Rough figures, taken from calculations and perturbed at random

approximate HSE06 gives C on N's site next to Mg on Si's site in beta-Si3N4 (remark: C_N–Mg_Si can rearrange into a lower defect) a ε(0/-1) measured down from the conduction band edge of 4.67 eV.

approximate HSE06 gives the Cl_O-Mg_Ga complex in β-Ga2O3 a +1/0 transition level relative to the CBM (downward) of 3.72 eV.

approximate HSE06 gives an interstitial O atom immediately neighbouring the C_Si substitutional defect in 4H-SiC (remark: C_Si–O_i(+3) can rearrange into a lower defect; the host may rearrange around C_Si–O_i(+3); C_Si–O_i(+1) can rearrange into a lower defect; C_Si–O_i can rearrange into a lower defect) a depth of the +3/+1 level below the CBM of 2.75 eV.

approximate HSE06 gives B replacing a Si atom paired with N on the O site in Si2N2O in Cmc21 a +1/0 transition level relative to the CBM (downward) of 6.03 eV.

approximate HSE06 gives the Ca_La-N_O pair in rhombohedral LaAlO3 a -1/-2 thermodynamic level below the CBM of 3.01 eV.

approximate HSE06 gives the first-neighbour pair formed by one Zn atom in place of a host Ga atom and the Ga_Zn substitutional defect in crystalline InGaZnO4, with Ga and Zn ordered in rows a depth of the +1/0 level below the CBM of 2.9 eV.

approximate HSE06 gives a single Se atom replacing Si immediately neighbouring the Al-on-Si substitution in Si-I (remark: at or just beyond a band edge in HSE06) a CBM-referenced depth of ε(0/-1) of -0.11 eV.

approximate HSE06 predicts that the nearest-neighbour pair of one Ge atom in place of a host Zr atom and a single O interstitial in monoclinic ZrO2 in P21/c has a distance of the 0/-2 level below the conduction band of 2.88 eV.

approximate HSE06 gives the Ga vacancy in the first coordination shell of the As vacancy in zinc-blende GaAs a CBM-referenced depth of ε(0/-2) of 0.36 eV.